Surrogate-model predictions

## α-Al2O3, tin replacing an aluminum atom next to a copper interstitial
ML-HSE06 results
binding energy for Sn_Al(-1) + Cu_i(+1) → Sn_Al–Cu_i(0): 1.14 eV

## m-HfO2, Sn-on-Hf substitution paired with one H atom in an interstitial position at nearest-neighbour distance
ML-predicted HSE06 results
binding energy of the complex formed via Sn_Hf(0) + H_i(+1) → Sn_Hf–H_i(+1): 0.1 eV